amorphous S$_{70}$Si$_{30}$ | an ML model of a learned potential | ρ$_{mass}$ 1.79 g/cm³